Estimates for ideal, clean interfaces

When KDyS$_2$ (10$\bar{1}$4) on a RbLaSe$_2$ (0001) substrate is calculated with ML-predicted r²SCAN+rVV10, the work of separation is 0.3 J/m².
We ran ML-predicted r²SCAN+rVV10 on HfW$_2$ (111) on a Cu (111) substrate and found that its work of separation is 4.21 J/m².